Rough figures, taken from calculations and perturbed at random.

The entry for a Si(B)-Mg(B) pair in h-boron nitride (P63/mmc) (remark: the host may rearrange around Mg_B–Si_B(-1); the host may rearrange around Mg_B–Si_B(-2)) records the approximate r²SCAN ε(-/2-) − Ev as about 4.2 eV.
The ε(0/2-) − Ev that approximate r²SCAN assigns to a F(i)-La(Zr) pair in monoclinic zirconia (remark: the host may rearrange around La_Zr–F_i(0)) is about 1.26 eV.
Based on approximate r²SCAN, the ε(+/-) − Ev for a H(i)-Zr(Hf) pair in m-hafnium oxide is estimated at 3.3 eV.
In the approximate PBE0 description of an Y(Zr)-Ga(Hf) pair in ordered Hf0.5Zr0.5O2 (Pc, an ordered alloy), the ε(0/2-) − Ev is about 1.3 eV.
Turning to Hf on Al's site next to a vacancy of Al in wurtzite AlN (P63mc), the approximate r²SCAN ε(-/2-) − Ev amounts to about 1.86 eV.
Turning to a Mg(Si)-Be(Si) pair in 4H-silicon carbide (P63mc), the approximate r²SCAN ε(0/-) − Ev amounts to 0.52 eV.
For the ε(2-/3-) − Ev of Zn on Ga's site next to a vacancy of Ga in zinc-blende GaAs (F-43m) (remark: Zn_Ga–v_Ga can rearrange into a lower defect), approximate HSE yields 0.46 eV.
Estimated ε(+/0) − Ev for a Vac(F)-Y(Ca) pair in calcium fluoride (CaF2) (Fm-3m) (approximate HSE): about 7.9 eV.
Question: For C on O's site next to interstitial F in monoclinic HfO2 (P21/c) (remark: C_O–F_i(+4) can rearrange into a lower defect; C_O–F_i(+3) can rearrange into a lower defect; C_O–F_i can rearrange into a lower defect), what is the ε(4+/3+) − Ev in approximate r²SCAN? Answer: 1.35 eV.
For F on C's site next to a vacancy of Si in 4H-SiC (P63mc), the ε(+/0) − Ev at the approximate HSE level of theory is about 2.2 eV.
Note on a H(i)-C(O) pair in ordered Hf0.5Zr0.5O2 (Pc, an ordered alloy) (remark: the host may rearrange around C_O–H_i(+7); C_O–H_i(+7) may not be converged): ε(7+/5+) − Ev with approximate r²SCAN is 1.5 eV.
In this work, the ε(+/0) − Ev for Al on Si's site next to S on Si's site in diamond cubic Si (Fd-3m) at the approximate HSE level is about 0.83 eV.
The value we adopt for the approximate r²SCAN ε(-/2-) − Ev of a Li(i)-Ca(Hf) pair in monoclinic hafnium oxide (P21/c) (remark: at or just beyond a band edge in HSE06) is 4.9 eV.
Going by approximate HSE, the ε(0/-) − Ev for a Sc(Hf) center in ordered Hf0.5Zr0.5O2 (Pc, an ordered alloy) should be about 0.24 eV.
With the approximate HSE functional, the ε(0/-) − Ev for a Fe(Ga)-Al(Ga) pair in gallium nitride (GaN) works out to about 2.9 eV.
[approximate PBE0] The ε(2+/+) − Ev for a C(O)-As(Si) pair in α-quartz silica (P3221) (remark: As_Si–C_O(+1) can rearrange into a lower defect; As_Si–C_O can rearrange into a lower defect; the host may rearrange around As_Si–C_O(+2)) is 1.74 eV.
